Values estimated by a neural network for possibly hypothetical materials (not first-principles results)

formula; method; remark; interfacial work of separation [J/m^2]
copper aluminum disulfide (101) [I-42d] grown on KLaTe2(01-12) [R-3m], coincidence cell 2; ML-r²SCAN+rVV10; this method failed a lab check; 0.60
tantalum dioxide (100) [P42/mnm] grown on calcium magnesium nitride (0001) [P-3m1]; ML-r²SCAN+rVV10; this method failed a lab check; 1.06
Pm-3m Rb3AuO(110) on P21/m TiS3(10-1); ML-r²SCAN+rVV10; this method failed a lab check; 0.57
yttrium dihydride (111) [Fm-3m] grown on calcium oxide (100) [Fm-3m]; ML-r²SCAN+rVV10; this method failed a lab check; 0.57
Cmc21 K2S3(110) on P-421m BaTe3(001); ML-r²SCAN+rVV10; this method failed a lab check; 0.31
SrAgP(10-12) [P63/mmc] grown on copper gallium sulfide (103) [I-42d], coincidence cell 2; ML-r²SCAN+rVV10; this method failed a lab check; 1.43
zinc tin arsenide (110) [I-42d] grown on silicon(110) [Fd-3m], coincidence cell 4; ML-r²SCAN+rVV10; this method failed a lab check; 2.26
Pm-3m KNiF3(110) on I4/mmm Sr2ZnN2(110); ML-r²SCAN+rVV10; this method failed a lab check; 1.07
tantalum nitride (10-11) [P-6m2] grown on tungsten(110) [Im-3m]; ML-r²SCAN+rVV10; this method failed a lab check; 5.21
terbium arsenide (100) [Fm-3m] grown on chromium(110) [Im-3m]; ML-r²SCAN+rVV10; this method failed a lab check; 2.38
silver(110) [Fm-3m] grown on platinum diphosphide (100) [Pa-3]; ML-r²SCAN+rVV10; this method failed a lab check; 1.88
sodium oxide (110) [Fm-3m] grown on germanium(110) [Fd-3m], coincidence cell 2; ML-r²SCAN+rVV10; this method failed a lab check; 1.57